ML estimates for possibly hypothetical materials (not first-principles results).

HfHgBi in P4/nmm, No. 129, (201) surface plane; ML-r²SCAN+rVV10; work function 4.19 eV
Sr3Cr2Ge6Te3S15 in P-1, No. 2; ML-DD-r²SCANH with spin-orbit coupling; predicted band gap 2.24 eV
a-S66Sb18Si10Te6; an ML model of a learned potential; density 3.13 g/cm³
Ca2InMoO6 in P2; ML-r²SCAN+U; mean electron mass 3.6 m_e